Approximate values: calculated results with some random noise added.

Going by approximate r²SCAN+rVV10 with HSE06 band edges, the valence band offset ΔE$_{v}$ (positive if lower in MoSi$_{2}$N$_{4}$) for a MoSi$_{2}$N$_{4}$/PbFI heterobilayer (remark: this method failed a lab check: barrier for holes) should be -1.35 eV.
The entry for vacancy-mediated vanadium diffusion on the tungsten sublattice in bcc W records the approximate DFT (r2SCAN) E$_{f}$^vac as 3.54 eV.
Property: partitioning energy (bulk Si$_{0.5}$Ge$_{0.5}$ minus bulk Ge); system: Na_i at the Si$_{0.5}$Ge$_{0.5}$/Ge(001) heterointerface (1.55×10¹⁴ per cm²) (remark: the alloy is an ordered stand-in); approximate hybrid DFT (HSE06) value: about 0.01 eV.
Property: binding energy E$_{b}$ (> 0 is attractive) for (Sc$_{Hf}$–Ti$_{Hf}$)$^{0}$ from Sc$_{Hf}^{0}$ + Ti$_{Hf}^{0}$; system: Sc on Hf's site next to Ti on Hf's site in HfZrO4 (Pc, an ordered alloy); approximate hybrid DFT (HSE06) value: about -0.13 eV.
Result for the ZnSnSb$_{2}$(101)/CaSO$_{4}$(100) interface, approximate r²SCAN+rVV10 with HSE06 band edges level, valence band offset ΔE$_{v}$ (positive if lower in CaSO$_{4}$): about 4.47 eV.
The predicted binding energy E$_{b}$ (> 0 is attractive) for neutral defects for germanium replacing indium neighboring tin replacing indium (GeIn–SnIn) in cubic In$_{2}$O$_{3}$, using approximate hybrid DFT (HSE06), is about -0.4 eV.
Approximate r²SCAN (Ansatz, unrelaxed) puts the Φ$_{Bn}$ shift for a-Ti$_{0.50}$(Si,Ge)0.50/Si$_{0.5}$Ge$_{0.5}$ contact sample 16 with interstitial B in the film (site 3, neighbors: 3 Ti, 4 Ge, 1 Si) at about -0.07 eV.
If you need the conduction band offset ΔE$_{c}$ (positive if lower in WSTe) for a MoSeTe/WSTe heterobilayer, approximate r²SCAN+rVV10 with HSE06 band edges gives about -0.6 eV.
If approximate PBE0 is used for boron replacing aluminum neighboring oxygen replacing nitrogen (BAl–ON) in wurtzite AlN (P6$_{3}$mc), the resulting binding energy E$_{b}$ (> 0 is attractive) for (B$_{Al}$–O$_{N}$)$^{+}$ from B$_{Al}^{0}$ + O$_{N}^{+}$ is about 0.7 eV.
Note that the approximate DFT (r2SCAN) site energy when replacing silicon in the second atomic layer of Si$_{0.75}$Ge$_{0.25}$, with the main interface site taken as zero for a substitutional Te impurity (Ge or Si site) at the Si$_{0.75}$Ge$_{0.25}$-on-Si(001) interface (1.69×10¹⁴ per cm²) (remark: the alloy is an ordered stand-in) is about 0.09 eV.
Applied to Sn substituting for Si in plane 3 (site 1, 4 Si neighbors) at the a-Mo$_{0.33}$Si$_{0.67}$/Si interface, sample 3, approximate r²SCAN (VASP, relaxed, force limit: 0.01, spin orbit: False) gives the Φ$_{Bn}$ shift as -0.06 eV.
For the SiGe(110)/HgCdTe$_{2}$(100) [zincblende (110)] interface, approximate r²SCAN+rVV10 with HSE06 band edges gives the conduction band offset ΔE$_{c}$ (positive if lower in HgCdTe$_{2}$) as about 1.36 eV.
The predicted change in ΔE$_{v}$ and ΔE$_{c}$ (GaAs − Ge) for C in place of Ge at the interface of GaAs on Ge(110) (1.46×10¹⁴ per cm²), using approximate hybrid DFT (HSE06), is about 0.03 eV.
System: vacancy-mediated molybdenum diffusion on the tantalum sublattice in bcc Ta; functional: approximate DFT (r2SCAN); diffusivity activation energy E$_{A}$: about 4.68 eV.
Applied to an InSe/GeH heterobilayer (remark: this method failed a lab check: barrier for holes), approximate r²SCAN+rVV10 with HSE06 band edges gives the valence band offset ΔE$_{v}$ (positive if lower in InSe) as about 1.35 eV.
As for P substituting for Si in plane 3 (site 1, 4 Si neighbors) at the a-Ti$_{0.33}$Si$_{0.67}$/Si interface, sample 4, the energy of segregation from the bulk with approximate r²SCAN (VASP, relaxed, k points: 4) comes out at about -0.6 eV.
Within approximate hybrid DFT (HSE06), the valence band offset ΔE$_{v}$ (positive if lower in Si) for the interface of Si0.5Ge0.5 on Si(001) (remark: the alloy is an ordered stand-in) comes to about 0.32 eV.
